The room-temperature ML-estimated Young modulus for Rb<sub>2</sub>NiC<sub>2</sub> (rubidium nickel carbide) is approximately 44.5 GPa.